Compound; Symmetry; System; Functional; Remark; Result
Nb5Al2HgSb2P(1 0 -2) surface; #4; -; ML-r²SCAN; -; H adsorption energy (r2SCAN) -0.85 eV
LaSrPtGe; #160; -; ML-r²SCAN+rVV10; -; B_0 37.6 GPa
VPt3 on Ga2AsP(001); -; -; ML-r²SCAN with HSE06 band edges; this method failed a lab check; Φ_Bn 1.09 eV
AgBi6O4(PO4)4; #2; -; ML-r²SCAN; -; elastic shear modulus 35.5 GPa
Ti2GeAl5; #55; -; ML-r²SCAN; -; estimated electronic band gap 0.00 eV
a-Se0.64Si0.23S0.13; -; -; ML-r²SCAN+D3; a learned potential made the glass; form. energy -0.29 eV/atom
AlGa2Co18Ag3; #71; -; ML-r²SCAN; -; Drude plasma frequency 4.95 eV
ZnCa3O4; C2/m; -; ML-HSE06; -; estimated electronic band gap 4.69 eV
a-Te0.51Si0.3Se0.19; -; -; ML-r²SCAN+rVV10; a learned potential made the glass; material density 4.17 g/cc
a-Ti0.7Ta0.3O2.15; -; -; ML-r²SCAN; a learned potential made the glass; low-frequency dielectric constant 26.8
ZnIn4Fe4(0 1 1) surface; #62; -; ML-r²SCAN; -; surface energy per unit area 0.97 J/m²
amorphous Fe0.34Co0.32P0.26La0.08 alloy; -; -; ML-r²SCAN; a learned potential made the glass; energy of formation from the elements -0.33 eV/atom
Sb (0001)/CaF2 (110) stack; -; -; ML-r²SCAN+rVV10 with HSE06 band edges; -; Φ_Bn 5.30 eV
2L-ReTe2; -; -; ML-r²SCAN+rVV10; this method failed a lab check; work of separation W_sep 0.338 J/m²
C9H12Cl2NO4P; P-1; (011) surface; ML-r²SCAN+rVV10; -; VBM depth below vacuum 6.18 eV
Si/Si0.875Ge0.125 heterojunction on a (001) In0.75Al0.25P substrate; -; -; ML-HSE06 with spin–orbit coupling; this method failed a lab check; valence band step from Si0.875Ge0.125 to Si -0.06 eV
Cu (100)–1L-ZrS3 interface; -; -; ML-r²SCAN+rVV10; -; unrelaxed interfacial cleavage energy 2.07 J/m²
Ag2ScAlTe4; I-4; -; ML-r²SCAN+rVV10; -; B_0 45.0 GPa
Hf2MoRu5Co2; #127; -; ML-r²SCAN; -; estimated electronic band gap 0.00 eV
a-La0.69Al0.25Ta0.06O1.56; -; -; ML-r²SCAN; a learned potential made the glass; low-frequency dielectric constant 21.9
Ba24In16Pd6Pt9S25; #146; temperature: 300; ML-r²SCAN; -; Tr(κ_L)/3 of the isotopically pure material at room temperature (BTE, r2SCAN functional) 0.85 W/m-K
Ra2Rh(0001) surface; #164; -; ML-r²SCAN+rVV10; -; WF 2.37 eV
a-Al0.5S0.27Se0.23; -; -; ML-r²SCAN+rVV10; a learned potential made the glass; energy of formation from the elements -0.78 eV/atom
Eu3GdPa4O16; #3; -; ML-r²SCAN; -; elastic shear modulus 74 GPa